compound & functional & remark & static dielectric constant \\
\hline
amorphous BSiAlOxNy (B:Si:Al = 61:31:8, O:N = 66:34) & ML-r2SCAN meta-GGA & a learned potential made the glass & 4.59 \\
amorphous Pb0.81W0.15Sn0.04O1.34 & ML-r2SCAN meta-GGA & a learned potential made the glass & 20.6 \\
amorphous Si0.18As0.04Se0.78 & ML-r2SCAN meta-GGA & a learned potential made the glass & 6.83 \\
amorphous Hf0.54Ge0.31S0.15 & ML-r2SCAN meta-GGA & a learned potential made the glass & 18.2 \\
amorphous Hf50Al31Mg19 oxynitride with 50% N & ML-r2SCAN meta-GGA & a learned potential made the glass & 17.5 \\
amorphous Zn0.71Sn0.15Ge0.14O1.29 & ML-r2SCAN meta-GGA & a learned potential made the glass & 12.8 \\
amorphous Zn0.58Hf0.42O1.42 & ML-r2SCAN meta-GGA & a learned potential made the glass & 16.5 \\
amorphous Zn0.6In0.27Hf0.1Sn0.03O1.265 & ML-r2SCAN meta-GGA & a learned potential made the glass & 15.1 \\